Surrogate-model predictions for materials that may not exist (not simulated directly).

Calculations on the (01-12) surface of trigonal LaGa₃O₃ [P-3m1] with ML-RPBE yield an E_ad of O using RPBE of -0.40 eV.
With ML-DFT (r2SCAN), we obtain for cubic IrNbMn₄ [F-43m] a ΔE_f of -0.12 eV/atom.
With ML-r²SCAN with HSE06's shift, we obtain for melt-quenched amorphous 72HfO₂–20.4TiO₂–4.3Al₂O₃–3.2Sc₂O₃ (mol%) (remark: a learned potential made the glass; this method failed a lab check) an estimated optical band gap E_g from the Tauc plot of 4.35 eV.
With ML-r²SCAN+rVV10, we obtain for Ir(001) on ZnF2(110) (rutile structure) (remark: this method failed a lab check) a work of separation W_sep of 0.87 J/m^2.
Calculations on rhombohedral TlLi₂Sr₈Ag₂Si₄Cl₅ [R-3m] with ML-r²SCAN+rVV10 yield a ΔE_f of -1.34 eV/atom.
With ML-DFT (r2SCAN), we obtain for the (001) surface of tetragonal La₆CeCdAg₃W₉ [P4mm] a γ_surf of 0.60 J/m^2.
Calculations on the (130) surface of monoclinic KBS₄O₁₄ [Cc] (from the bulk band edges) with ML-hybrid DFT (HSE06) yield an ionisation energy of 10.17 eV.
Calculations on monolayer PbI2 on NiSi2(111) with ML-r²SCAN+rVV10 yield an unrelaxed work of separation W_sep of 0.24 J/m^2.
Calculations on amorphous Hf48Nb37Y15 oxide with ML-DFT (r2SCAN) (remark: a learned potential made the glass) yield an ε(0) of 20.5.
With ML-r²SCAN+rVV10, we obtain for Pm-3m ScPt₃(100)/Fd-3m CoCr₂O₄(100) (remark: this method failed a lab check) a work of separation W_sep of 2.87 J/m^2.
With ML-DFT (r2SCAN), we obtain for neutral Va_Sn in tetragonal BaSb₂Sn₂ [I4/mmm] (Sn-rich limit) a formation energy E_f of 0.28 eV.
Calculations on tetragonal Rh₄Pt₅Zn [P4/mmm] with ML-DFT (r2SCAN) yield a plasma energy ħω_p of 6.00 eV.